Approximate values: calculated results with some random noise added.

If approximate r²SCAN is used for an As_N-Mg_Ga pair in wurtzite gallium mononitride (remark: As_N–Mg_Ga can rearrange into a lower defect), the resulting metastable charge-state transition level (+2/+1) referenced to the VBM is about 0.19 eV.
As for F on O's site next to In on Zn's site in wurtzite ZnO (P63mc), the metastable charge-state transition level (+1/0) referenced to the VBM with approximate HSE comes out at about 2.18 eV.
In this work, the metastable charge-state transition level (+2/+1) referenced to the VBM for a C_O center in monoclinic zirconium(IV) oxide at the approximate PBE0 level is 3.34 eV.
Method: approximate HSE; property: metastable charge-state transition level (−2/−3) referenced to the VBM; structure: C on Al's site next to C on Al's site in α-Al2O3 (R-3c); value: 6.35 eV.
We consider Si on Hf's site next to interstitial F in monoclinic HfO2 (P21/c) (remark: the host may rearrange around Si_Hf–F_i(0); Si_Hf–F_i can rearrange into a lower defect), for which the approximate r²SCAN metastable charge-state transition level (+1/0) referenced to the VBM is -0.4 eV.
The table lists the approximate HSE metastable charge-state transition level (+2/+1) referenced to the VBM for a N_O-Na_Mg pair in rock salt magnesium monoxide as 0.88 eV.
Checked the approximate r²SCAN metastable charge-state transition level (−3/−4) referenced to the VBM for Hf vacancy in monoclinic HfO2 (P21/c) (remark: v_Hf(-4) may not be converged) and got about 1.11 eV.
The approximate HSE data give the metastable charge-state transition level (0/−1) referenced to the VBM for a P_Te-P_Te pair in zinc blende cadmium(II) telluride (F-43m) (remark: the host may rearrange around P_Te–P_Te(0)) as about 0.24 eV.
With the approximate r²SCAN functional, the metastable charge-state transition level (−1/−2) referenced to the VBM for Ba on Hf's site next to Lu on Hf's site in monoclinic HfO2 (P21/c) (remark: the host may rearrange around Ba_Hf–Lu_Hf(-1)) works out to about 0.55 eV.
